Crystal & Method & Unrelaxed work of separation [J/m²] \\
\hline
Ir(111)/single-layer PtS$_2$ junction & ML-r²SCAN+rVV10 & 1.8 \\